Surrogate-model predictions

Crystal & Case & Functional & Result \\
\hline
monoclinic Ga2O3 & first-neighbour pair formed by Fe on the Ga sublattice and a single F interstitial & ML-HSE06 & Fermi-level-dependent binding energy at mid-gap 0.14 eV \\
rock-salt MgO & complex of substitutional lithium on the magnesium sublattice and nitrogen on the oxygen site & ML-HSE06 & binding energy of the +4 complex 2.52 eV \\